Estimated by a model fitted to DFT

With ML-predicted HSE06, we obtain for P on Ge's site next to Ta on Ge's site in α-quartz GeO2 (P3121) (remark: shallow levels aren't counted) a charge-state transition level (+2/+1) referenced to the VBM of 4.28 eV.

Calculations on a V<sub>Se</sub>-Ti<sub>Zn</sub> pair in zinc selenide with ML-HSE06 yield an E<sub>bind</sub> for E<sub>F</sub> at midgap (energy released on pairing) of 0.15 eV.

With estimated HSE06, we obtain for a Sr<sub>Si</sub>-N<sub>O</sub> pair in low quartz (silica) (remark: shallow levels aren't counted) a charge-state transition level (+1/0) referenced to the VBM of 2.41 eV.

Calculations on migration of the Hf interstitial in rhombohedral lanthanum aluminate (R-3c) (rhombohedral, net charge +4) with surrogate HSE06 yield a migration barrier of 2.74 eV.

With estimated HSE06, we obtain for a Sn<sub>Hf</sub>-C<sub>O</sub> pair in polar orthorhombic hafnium oxide (Pca2<sub>1</sub>) an E<sub>bind</sub> for (C<sub>O</sub>–Sn<sub>Hf</sub>)[+6] formed from C<sub>O</sub>[+6] + Sn<sub>Hf</sub>[0] (energy released on pairing) of -0.14 eV.

Calculations on interstitial C next to interstitial Fe in 4H-SiC (P63mc) with ML-HSE06 (remark: shallow levels aren't counted) yield a charge-state transition level (+2/+1) referenced to the VBM of 0.88 eV.

Calculations on Mn migration by the interstitial mechanism in CdTe (F-43m) (zinc-blende, charge +1) with surrogate r2SCAN yield a migration barrier of 0.45 eV.

With ML-HSE06, we obtain for a S<sub>O</sub>-As<sub>Zr</sub> pair in monoclinic zirconia (P2<sub>1</sub>/c) an E<sub>bind</sub> for Fermi level at the host's own trapped hole's level (energy released on pairing) of -0.14 eV.

Calculations on vanadium at an interstitial site adjacent to H at an interstitial site in aluminum nitride with estimated HSE06 yield an E<sub>bind</sub> for (H<sub>i</sub>–vanadium<sub>i</sub>)[+4] formed from H<sub>i</sub>[+1] + vanadium<sub>i</sub>[+3] (energy released on pairing) of -1.29 eV.

With ML-predicted HSE06, we obtain for Ca on Si's site next to Ta on Si's site in β-Si3N4 (P63/m) an E<sub>bind</sub> for (Ca<sub>Si</sub>–Ta<sub>Si</sub>)[0] formed from Ca<sub>Si</sub>[-1] + Ta<sub>Si</sub>[+1] (energy released on pairing) of 1.04 eV.

With surrogate HSE06, we obtain for a Cu<sub>i</sub>-P<sub>Si</sub> pair in silicon an E<sub>bind</sub> for E<sub>F</sub> at midgap (energy released on pairing) of -0.41 eV.

With surrogate r2SCAN, we obtain for the Sn–vacancy pair moving on the N sublattice in titanium nitride a migration barrier of 4.07 eV.

With ML-predicted r2SCAN, we obtain for Mn migration by the interstitial mechanism in ZnO (P63mc) (wurtzite, charge +1) a migration barrier of 0.98 eV.

Calculations on the Ti–vacancy pair moving on the Al sublattice in aluminum with surrogate r2SCAN yield a migration barrier of 1.62 eV.

With ML-HSE06, we obtain for a La<sub>Ga</sub>-Be<sub>Ga</sub> pair in gallium nitride an E<sub>bind</sub> for E<sub>F</sub> at the CBM (energy released on pairing) of 0.36 eV.

With estimated HSE06, we obtain for a Cr<sub>i</sub>-P<sub>Mg</sub> pair in magnesium oxide (remark: shallow levels aren't counted) a charge-state transition level (0/-1) referenced to the VBM of 5.12 eV.

With ML-predicted r2SCAN, we obtain for migration of the Ni interstitial in orthorhombic yttrium fluoride (Pnma) (orthorhombic, triply positive) a migration barrier of 2.07 eV.

With ML-predicted r2SCAN, we obtain for F migration by the interstitial mechanism in TaC (Fm-3m) (rock-salt) a migration barrier of 1.33 eV.

Calculations on a Ga<sub>i</sub>-Ti<sub>Ga</sub> pair in beta-gallium oxide (C2/m) with ML-predicted HSE06 yield an E<sub>bind</sub> for (Ti<sub>Ga</sub>–Ga<sub>i</sub>)[+4] formed from Ti<sub>Ga</sub>[+1] + Ga<sub>i</sub>[+3] (energy released on pairing) of -0.92 eV.

With estimated HSE06, we obtain for a F<sub>O</sub>-Cl<sub>O</sub> pair in C-type yttrium oxide (remark: shallow levels aren't counted) a charge-state transition level (+2/0) referenced to the VBM of 4.7 eV.

Calculations on Fe on Sr's site next to a vacancy of Sr in tetragonal SrTiO3 (I4/mcm) with ML-HSE06 (remark: shallow levels aren't counted) yield a charge-state transition level (-2/-3) referenced to the VBM of 3.07 eV.

Calculations on a S<sub>O</sub>-Na<sub>Al</sub> pair in theta-alumina with ML-predicted HSE06 yield an E<sub>bind</sub> for neutral pair from neutral constituents (energy released on pairing) of 3.11 eV.

Calculations on migration of the Ru interstitial in indium phosphide (doubly positive) with ML-r2SCAN yield a migration barrier of 1.33 eV.

With ML-predicted HSE06, we obtain for a Cr<sub>i</sub>-Sn<sub>Ga</sub> pair in monoclinic IGZO (P2/m) (alloy with ordered site occupancy) an E<sub>bind</sub> for (Sn<sub>Ga</sub>–Cr<sub>i</sub>)[+4] formed from Sn<sub>Ga</sub>[+1] + Cr<sub>i</sub>[+3] (energy released on pairing) of -1.34 eV.

With ML-estimated HSE06, we obtain for a F<sub>i</sub>-P<sub>W</sub> pair in 2H-tungsten disulfide (P6<sub>3</sub>/mmc) (remark: shallow levels aren't counted) a charge-state transition level (-1/-2) referenced to the VBM of 0.71 eV.

With ML-estimated r2SCAN, we obtain for migration of the Zr interstitial in rhombohedral yttrium oxyfluoride (R-3m) (rhombohedral, doubly positive) a migration barrier of 1.84 eV.

With estimated r2SCAN, we obtain for migration of the Ge interstitial in gallium phosphide (net charge 0) a migration barrier of 0.76 eV.

With ML-predicted HSE06, we obtain for a Ni<sub>B</sub>-C<sub>N</sub> pair in cubic boron nitride (remark: shallow levels aren't counted) a charge-state transition level (-2/-3) referenced to the VBM of 5.41 eV.

Calculations on Bi on Ge's site next to interstitial O in diamond-cubic Ge (Fd-3m) with ML-predicted HSE06 yield an E<sub>bind</sub> for E<sub>F</sub> at the VBM (energy released on pairing) of 0.01 eV.

With ML-HSE06, we obtain for a N<sub>i</sub>-Al<sub>La</sub> pair in A-type lanthanum oxide (remark: shallow levels aren't counted) a charge-state transition level (+2/+1) referenced to the VBM of 2.2 eV.

Calculations on a F<sub>i</sub>-Cd<sub>Ga</sub> pair in gallium arsenide with ML-HSE06 yield an E<sub>bind</sub> for neutral pair from neutral constituents (energy released on pairing) of 0.69 eV.

With ML-estimated HSE06, we obtain for a V<sub>C</sub>-B<sub>C</sub> pair in cubic carbon (Fd-3m) an E<sub>bind</sub> for E<sub>F</sub> at the CBM (energy released on pairing) of 1.3 eV.